Surrogate-model predictions for possibly hypothetical materials (not simulated directly)

[ML-DFT (r2SCAN)] Na4HfNb3N8 (R-3m, #166): Drude plasma frequency = 2.19 eV
[ML-DFT (r2SCAN)] Na3Ga (Pm-3m, #221): predicted VBM–CBM gap = 0.00 eV
[ML-DFT (LDA)] ZrSc5C6 (R-3, #148): G-modulus = 98 GPa
[ML-hybrid DFT (HSE06)] GaSiAsSe (P-6m2, #187): clamped-ion dielectric permittivity ε(∞) = 7.99
[ML-r2SCAN with HSE06 band edges] ordered Hf0.5Zr0.5O2 (Cmmm, #65), iron at the hafnium position, at the defect's most favorable μ limit (remark: further charges may be stable): defect formation energy E^f for a mid-gap Fermi level = 0.49 eV
[ML-r2SCAN with hybrid band edges] GaN/Sr0.8Ga0.2O1.1 interface (remark: a learned potential made the glass; this method failed a lab check): conduction-edge offset (Sr0.8Ga0.2O1.1 minus GaN) = 1.20 eV
[ML-r2SCAN+U] Ag2MnF5 (Pnma, #62): compression modulus = 61 GPa
[ML-DFT (r2SCAN)] crystalline TaAlN2 on amorphous Al2O3 (remark: a learned potential made the glass; this method failed a lab check): eWF = 4.03 eV
[ML-hybrid DFT (HSE06)] Ge2Tl2Nb4O13 (Pba2, #32): ε(0) = 50.9
[ML-r2SCAN+rVV10] tetragonal WSi2(110)/cubic CaS(100) (remark: this method failed a lab check): ideal work of separation (W_sep) = 0.91 J/m²
[ML-DFT (r2SCAN)] Li2AuSiSe4 (P-1, #2): electron band mass = 1.24 m₀
[ML-DFT (r2SCAN)] Th3TiC4 (R-3m, #166), (0001)-oriented surface: work function φ = 2.79 eV
[ML-DFT (r2SCAN)] Mo3WC4 (P-6m2): compression modulus = 366 GPa
[ML-r2SCAN+rVV10 with HSE06 band edges] CdAl2Te4 (I-4, #82), indium at the cadmium position (remark: further charges may be stable): (+/0) CTL above the VBM = 1.89 eV
[ML-r2SCAN+rVV10] NaSr5GeSe5 (I4/m, #87), neutral strontium vacancy, Sr-rich conditions: energy of formation = 4.73 eV
[ML-r2SCAN+rVV10] Na4W5S20 (P-3m1, #164), (0001)-oriented surface: specific surface energy = 0.15 J/m²